| formula | theory | interfacial energy [J m-2] |
|---|---|---|
| HfB2/GaN (000-1) stack | ML-r²SCAN | 0.14 |
| ErH2/CdSe (000-1) stack | ML-r²SCAN | -1.17 |
| ScIn3 on Ge(001) | ML-r²SCAN | 0.49 |
| TiNi/Ge (100) stack | ML-r²SCAN | 0.22 |
| HfMo2/Ga2AsP (001) stack | ML-r²SCAN | 0.28 |
| Ni3Si on ZnSe(001) | ML-r²SCAN | 1.52 |
| V3Ge/Si (111) stack, with segregated Se | ML-r²SCAN | 0.34 |
| TaB2/GaP (100) stack | ML-r²SCAN | 1.09 |
| Ti5Sn3/SiGe (110) stack | ML-r²SCAN | 0.01 |
| LaOs2/diamond (100) stack | ML-r²SCAN | 3.32 |
| Pd2B on c-BN(110) | ML-r²SCAN | 3.75 |
| TiPdGe/CdSe (0001) stack | ML-r²SCAN | 0.26 |
| Au3Cu on H-terminated diamond(001) | ML-r²SCAN | 0.97 |
| PtCoO2/Ga2AsSb (110) stack | ML-r²SCAN | -1.72 |
| NiAl/SiGe (110) stack | ML-r²SCAN | 1.15 |
| Pb/AlP (110) stack | ML-r²SCAN | 0.93 |